Machine-learning estimates, not calculations

## K2S (111) [Fm-3m] on an AlAsO4 (0001) [P3_121] substrate
ML-predicted r²SCAN+rVV10 results
work of interfacial separation: 1.05 J/m²

## I4/mmm MoSi2(101) on P63/mmc Re(10-10)
ML-predicted r²SCAN+rVV10 results
work of interfacial separation: 4.48 J/m²

## P-3m1 MgO2H2(0001) on Fm-3m SrCl2(111)
ML-predicted r²SCAN+rVV10 results
work of interfacial separation: 0.18 J/m²

## Ni3Ge (111) [Pm-3m] on a Hf (0001) [P6_3/mmc] substrate
ML-predicted r²SCAN+rVV10 results
work of interfacial separation: 4.53 J/m²

## RuSi (110) [P2_13] on a RbCl (100) [Fm-3m] substrate
ML-predicted r²SCAN+rVV10 results
work of interfacial separation: 0.33 J/m²

## ZrGeO4 (001) [I4_1/a] on a NaH (100) [Fm-3m] substrate
ML-predicted r²SCAN+rVV10 results
work of interfacial separation: 0.73 J/m²

## Pnma Ru4Si3(001) on Fm-3m ZrB12(100)
ML-predicted r²SCAN+rVV10 results
work of interfacial separation: 3.65 J/m²

## Ni3S2 (10-11) [R32] on a Ca3Ti2O7 (100) [Cmc2_1] substrate
ML-predicted r²SCAN+rVV10 results
remark: this method failed a lab check: work of separation
work of interfacial separation: 1.14 J/m²

## CuAl (10-1) [C2/m] on a ZrTe (10-10) [P-6m2] substrate
ML-predicted r²SCAN+rVV10 results
work of interfacial separation: 0.94 J/m²

## LaRh2 (110) [Fd-3m] on a KH (100) [Fm-3m] substrate
ML-predicted r²SCAN+rVV10 results
remark: this method failed a lab check: work of separation
work of interfacial separation: 1.31 J/m²

## P42/n Ag4SiO4(101) on R-3m GeSb2Te4(0001)
ML-predicted r²SCAN+rVV10 results
work of interfacial separation: 0.79 J/m²

## Ba2CaWO6 (101) [I4/m] on a LiO (10-10) [P6_3/mmc] substrate
ML-predicted r²SCAN+rVV10 results
work of interfacial separation: 1.15 J/m²

## R-3 Mo3Te4(10-11) on Pm-3m Sr3SnO(100)
ML-predicted r²SCAN+rVV10 results
work of interfacial separation: 1.72 J/m²

## Hf (0001) [P6_3/mmc] on a Ge (110) [Fd-3m] substrate
ML-predicted r²SCAN+rVV10 results
remark: this method failed a lab check: work of separation
work of interfacial separation: 3.32 J/m²

## FeNi (100) [P4/mmm] on a TiS3 (10-1) [P2_1/m] substrate
ML-predicted r²SCAN+rVV10 results
remark: this method failed a lab check: work of separation
work of interfacial separation: 2.65 J/m²

## MoSi2 (001) [I4/mmm] on a WSi2 (110) [I4/mmm] substrate
ML-predicted r²SCAN+rVV10 results
work of interfacial separation: 3.34 J/m²

## Ta5B6 (010) [Cmmm] on a Mo5Si3 (101) [I4/mcm] substrate
ML-predicted r²SCAN+rVV10 results
work of interfacial separation: 5.47 J/m²

## Fm-3m BaS(100) on P213 FeSi(100)
ML-predicted r²SCAN+rVV10 results
work of interfacial separation: 1.62 J/m²

## RuO2 (100) [P4_2/mnm] on a BaAgP (0001) [P6_3/mmc] substrate
ML-predicted r²SCAN+rVV10 results
remark: this method failed a lab check: work of separation
work of interfacial separation: 1.38 J/m²

## CdTe (100) [F-43m] on a RbCaF3 (100) [Pm-3m] substrate
ML-predicted r²SCAN+rVV10 results
work of interfacial separation: 0.5 J/m²

## ErMg (111) [Pm-3m] on a LuRh2 (111) [Fd-3m] substrate
ML-predicted r²SCAN+rVV10 results
work of interfacial separation: 4.24 J/m²

## Fe3Al (110) [Fm-3m] on a LaCu2 (10-11) [P6/mmm] substrate
ML-predicted r²SCAN+rVV10 results
work of interfacial separation: 2.58 J/m²

## BaZrN2 (001) [P4/nmm] on a Sr2PdO3 (001) [Immm] substrate
ML-predicted r²SCAN+rVV10 results
work of interfacial separation: 1.11 J/m²

## V6Si5 (011) [Ibam] on an IrGe (101) [Pnma] substrate
ML-predicted r²SCAN+rVV10 results
work of interfacial separation: 3.64 J/m²